All results below come from a machine-learned surrogate that estimates what the named method would give; none is a calculation or measurement. Some random noise has been added.

In this work, the Eb (positive if bound) for neutral defects for a complex of N on the Ge site and Na on the Si site (NGe–NaSi) in zinc-blende Si0.5Ge0.5 (modeled as an ordered alloy) at the ML-HSE06 level is 3.2 eV.
Within ML-HSE06, the binding energy of the complex (neutral defects, energy released on pairing) for a defect pair of substitutional As and an interstitial Hf atom in diamond cubic Si (Fd-3m) comes to 0.5 eV.
Modelling an overlayer of Sb(0001) on MgTiO3(10-14) (ilmenite type) with a sheet density of 7.3e14 chlorine atoms per cm² at the buried interface (remark: not checked against measurements) with ML-r2SCAN, one finds that the relaxed adhesion energy (work per area to split the interface, minimized over which surface keeps the impurity) is 0.23 J m⁻².
If ML-HSE06 is used for interstitial Cr next to interstitial Ru in zinc-blende SiGe (F-43m, an ordered alloy), the resulting pairing energy (> 0 is attractive) for neutral defects is 1.01 eV.
Within the ML-r2SCAN+rVV10 approximation, the film-substrate work of separation (including relaxation, with the impurity remaining on the surface where it is more stable) for the Al(111)/B-terminated HfB2(0001) (aluminium diboride type) junction incorporating 1.2e15 oxygen atoms per square centimetre (remark: this method has passed no lab check, and failed one on pairs that react) takes the value about 1.9 J m⁻².
Using ML-r2SCAN, we find that the segregation energy per atom (most stable interface position minus a position inside the semiconductor) for a single zinc atom replacing Si at the interface of SiGe(110) with an overlayer of Na (remark: an idealized interface) is -1.0 eV.
For an interstitial chromium atom at the boundary between Si(111) and a film of Y3Ge5 (AlB2 type with ordered vacancies) (remark: an idealized interface), the ML-r2SCAN interfacial segregation energy is about -0.6 eV.
Here the binding energy (neutral pair from neutral constituents, energy cost of separating the pair) for the Pd_{i}–Na_{i} center in ferroelectric orthorhombic HfO2 is given by ML-HSE06 as about 1.5 eV.
Within ML-r2SCAN+rVV10, the relaxed work of separation for the RuAl(110)/W2C(111) (ζ-Fe2N type) interface after the addition of an amount of sulfur equivalent to 0.79 ML (remark: this method has passed no lab check, and failed one on pairs that react) comes to about 2.5 J m⁻².
Checked the ML-r2SCAN+rVV10 relaxed film-substrate work of separation for Pt(111) bonded to La-terminated La2SiO5(010) (X1 oxyorthosilicate type) with an amount of oxygen equivalent to 0.20 ML in between (remark: this method failed a lab check: a work of adhesion's change between two substrates) and got 1.3 J m⁻².
In this work, the binding energy E<sub>b</sub> (neutral pair from neutral constituents, > 0 is attractive) for Nb on Si's site next to interstitial Fe in diamond cubic Si (Fd-3m) at the ML-HSE06 level is 2.01 eV.
In ML-r2SCAN, the minimum segregation energy (interface minus semiconductor interior, at the most favourable site) associated with an extra sulfur atom between lattice sites at the TaB2/SiGe(110) interface (remark: an idealized interface) is -3.8 eV.
For a system consisting of N-terminated TaN(10-12) (tungsten carbide structure) covered first with 0.75 ML of phosphorus and then with W(110) (remark: this method has passed no lab check, and failed one on pairs that react), the ML-r2SCAN+rVV10 work of separation (relaxed, with the impurity staying on whichever surface gives the lower energy) is 1.7 J m⁻².
Based on ML-HSE06, the association energy (neutral defects, isolated defects minus complex) for Au on Ge's site next to Br on O's site in alpha-quartz GeO2 (P3121) is estimated at 4.82 eV.
If ML-HSE06 is used for Ca on Zr's site next to interstitial Ag in monoclinic ZrO2 (P21/c), the resulting binding energy (positive if they attract) (between neutral defects) is 4.83 eV.
Applied to an extra copper atom between lattice sites at the IrSn2/Si(110) interface (remark: an idealized interface), ML-r2SCAN gives the segregation energy (negative when the best interface site is more stable than a site inside the semiconductor) as -1.9 eV.
In the ML-HSE06 description of H on Sb's site next to Si on Ga's site in zinc-blende GaSb (F-43m), the binding energy Eb for neutral pair from neutral constituents (positive means attraction) is 0.54 eV.
